Approximate values: calculated results with some random noise added.

For Mg on the In site complexed with N on the P site in indium monophosphide, the E_b (energy released on pairing) for neutral pair from neutral constituents expected from approximate HSE06 hybrid DFT is 0.41 eV.
The E_b (energy released on pairing) for neutral pair from neutral constituents that approximate HSE06 hybrid DFT assigns to substitutional Ge complexed with substitutional S in cubic diamond (carbon) is about -0.25 eV.
Evaluating the E_b (energy released on pairing) for neutral pair from neutral constituents for Zr on the La site complexed with a vacancy on the O sublattice in A-type lanthanum(III) oxide (remark: a level of Zr_La(0) may be missing) with approximate HSE06 hybrid DFT gives 0.43 eV.
The approximate HSE06 hybrid DFT number for the E_b (energy released on pairing) for neutral pair from neutral constituents of Si on Y's site next to a vacancy of O in cubic Y2O3 (Ia-3) is 1.00 eV.
Approximate HSE06 hybrid DFT | F on the O site complexed with Ge on the Ga site in β-gallia | E_b (energy released on pairing) for neutral pair from neutral constituents | 0.24 eV
Approximate HSE06 hybrid DFT predicts the E_b (energy released on pairing) for neutral pair from neutral constituents for Mg on the Hf site complexed with the H interstitial in hafnium zirconate (No. 7, alloy in an ordered configuration) (remark: the host may rearrange around Mg_Hf(0)) to be 4.9 eV.
The approximate HSE06 hybrid DFT prediction for the E_b (energy released on pairing) for neutral pair from neutral constituents of W on the In site complexed with Zn on the In site in bixbyite indium sesquioxide is 3.4 eV.
For Ga on the Sn site complexed with Ga on the Sn site in rutile tin(IV) oxide (No. 136), the E_b (energy released on pairing) for neutral pair from neutral constituents expected from approximate HSE06 hybrid DFT is about 0.66 eV.
Note on Li on the Ga site complexed with a vacancy on the N sublattice in gallium mononitride: E_b (energy released on pairing) for neutral pair from neutral constituents with approximate HSE06 hybrid DFT is about 4.44 eV.
For substitutional B complexed with the F interstitial in elemental silicon, approximate HSE06 hybrid DFT gives the E_b (energy released on pairing) for neutral pair from neutral constituents as about 2.0 eV.
In the approximate HSE06 hybrid DFT description of Be on B's site next to C on As's site in cubic BAs (F-43m) (remark: Be_B–C_As(0) may not be converged), the E_b (energy released on pairing) for neutral pair from neutral constituents is about 0.43 eV.
For a system consisting of Sr on Zr's site next to Y on Zr's site in monoclinic ZrO2 (P21/c) (remark: the host may rearrange around Sr_Zr–Y_Zr(0); the host may rearrange around Sr_Zr(0)), the approximate HSE06 hybrid DFT E_b (energy released on pairing) for neutral pair from neutral constituents is 0.7 eV.
In this work, the E_b (energy released on pairing) for neutral pair from neutral constituents for In on the Zn site complexed with N on the Se site in zinc monoselenide at the approximate HSE06 hybrid DFT level is about 3.30 eV.
Density functional theory with approximate HSE06 hybrid DFT puts the E_b (energy released on pairing) for neutral pair from neutral constituents for substitutional In complexed with substitutional N in elemental silicon at 1.77 eV.
